Predictions of a model fitted to DFT for real and hypothetical materials.

Calculations on BaCa₂Mg (P4mm) with ML-r²SCAN yield a predicted electronic band gap of 0.0 eV.
Calculations on the ZnSe/InₓGa₁₋ₓAs (x = 0.5625) interface grown on InP(001) with ML-HSE06 + spin-orbit coupling (remark: this method failed a lab check) yield a conduction-band offset (second layer minus the first layer) of -0.6 eV.
Calculations on the (041) surface of Se3Au2Bi2 (Cmmm) with ML-r2SCAN+rVV10 yield a surface energy per unit area of 0.4 J m-2.
With ML-GGA-PBEsol, we obtain for Sc2Hf2MoIn (P4/mmm) a formation energy of -0.2 eV per atom.
Calculations on a bismuth dopant on a sulfur site (BiS) in MgHg₂S₃ (Imm2) with an ML model of the study of a defect (r2SCAN+rVV10, against HSE06's band edges) (remark: further charges may be stable) yield an E_f(defect) at EF = (EV + EC)/2 for the most favorable chemical potentials of 2.1 eV.
With ML-r2SCAN with HSE06 band edges, we obtain for the interface between VPd₂ and ZnTe(001) (remark: this method failed a lab check) an n-type Schottky barrier height of 1.3 eV.
Calculations on interstitial Cr in CuCr3O8 (C2/m) (in the growth that favours it most) with ML-r2SCAN with HSE06 band edges (remark: further charges may be stable) yield a formation energy (EF = Eg/2) of 3.0 eV.
Calculations on SrBi₂InO₆ (R3) with ML-r²SCAN yield a bare plasma frequency ωpl of 1.2 eV.
Calculations on Be₂In₂O₅ (P1̄) with ML-HSE yield an ε∞ of 3.6.
Calculations on Ba₆In₂O₈(O₂) (I4/m) with ML-r²SCAN yield an effective mass of electrons of 0.9 mₑ.
Calculations on spinel Zr₃N₄ (300 K) with ML-r²SCAN yield a kL (no isotope scattering) of 9 W/m-K.
Calculations on KGd(SeO₄)₂ (P3̄) with ML-r²SCAN yield an effective mass (holes) of 8 mₑ.